Surrogate-model predictions for real and hypothetical materials (not calculations).

[ML-r²SCAN] UNi2Zn in Fm-3m, #225: interband contribution to ε2 at 1.25 eV = 29.4
[ML-r²SCAN] La2Mo3Ga4Sn in P-4m2: interband contribution to ε2 at 1.25 eV = 30.0
[ML-r²SCAN] La2ZnGa7 in P-4m2, #115: interband contribution to ε2 at 1.25 eV = 38.2
[ML-r²SCAN+rVV10] ZrTi3Se4S4 in P6_3mc, #186: interband contribution to ε2 at 1.25 eV = 15.8